crystal, theory, remark, work of separation (WoS) [J/m2]
orthorhombic Sr3GeO(010) deposited on cubic LiCl(100), ML-r2SCAN+rVV10, this method failed a lab check, 0.7
antiperovskite Sr3BiN(110) deposited on monoclinic Ni3Sn4(001), ML-r2SCAN+rVV10, this method failed a lab check, 1.2
cubic NdB6(111) deposited on cubic TaC(100), ML-r2SCAN+rVV10, this method failed a lab check, 1.6
tetragonal Ta3B2(100) deposited on tetragonal MgH2(101), ML-r2SCAN+rVV10, this method failed a lab check, 2.3
Pm-3n Mo3Ga(110) on I4/mmm Ba2ZrO4(001), ML-r2SCAN+rVV10, this method failed a lab check, 1.5
Fm-3m TaN(100) on P-4m2 InGaP2(001) [zincblende (100)], ML-r2SCAN+rVV10, this method failed a lab check, 1.4
tetragonal CuAl2(211) deposited on rhombohedral CaCO3(10-14), ML-r2SCAN+rVV10, this method failed a lab check, 0.7
B2 TiTc(100) deposited on orthorhombic Zn2SnO4(001) [spinel (100)], ML-r2SCAN+rVV10, this method failed a lab check, 3.4
tetragonal NbAs(001) deposited on tetragonal Ir3Si(101), ML-r2SCAN+rVV10, this method failed a lab check, 5.3
fcc Al(111) deposited on tetragonal GeO2(110), ML-r2SCAN+rVV10, this method failed a lab check, 1.6
"cubic ZnGa2O4(110) deposited on tetragonal SnO2(110), fit 2", ML-r2SCAN+rVV10, this method failed a lab check, 1.7
tetragonal Ba2ZrO4(001) deposited on tetragonal Ba2TiSi2O8(100), ML-r2SCAN+rVV10, this method failed a lab check, 0.8
tetragonal Pb2ZrTiO6(100) [perovskite (110)] deposited on half-Heusler VFeSb(110), ML-r2SCAN+rVV10, this method failed a lab check, 2.3
monoclinic MgWO4(010) deposited on orthorhombic Ge2ON2(100), ML-r2SCAN+rVV10, this method failed a lab check, 1.5
MoSi2-type TaNi2(112) deposited on hexagonal BeO(10-10), ML-r2SCAN+rVV10, this method failed a lab check, 1.5
P42/nmc ZrO2(101) on Pnma YF3(101), ML-r2SCAN+rVV10, this method failed a lab check, 1.4
rhombohedral Bi4Se3(0001) deposited on cubic ZrO2(111), ML-r2SCAN+rVV10, this method failed a lab check, 0.3
cubic Ge(100) deposited on rhombohedral Ba2BiSbO6(10-14), ML-r2SCAN+rVV10, this method failed a lab check, 1.2
"cubic NdSe(100) deposited on orthorhombic Sb2Se3(100), fit 2", ML-r2SCAN+rVV10, this method failed a lab check, 1.0
hexagonal AlB2(10-12) deposited on tetragonal AlGaAs2(001) [zincblende (100)], ML-r2SCAN+rVV10, this method failed a lab check, 1.3
trigonal Ta2C(0001) deposited on rhombohedral MoS2(0001), ML-r2SCAN+rVV10, this method failed a lab check, 2.4
"cubic BaS(100) deposited on cubic Rb2PtCl6(100), fit 2", ML-r2SCAN+rVV10, this method failed a lab check, 0.2
rhombohedral CdCl2(0001) deposited on hexagonal Sm(0001), ML-r2SCAN+rVV10, this method failed a lab check, 1.8
R-3 ZnGeO3(0001) on Cmcm CaSO4(100), ML-r2SCAN+rVV10, this method failed a lab check, 0.5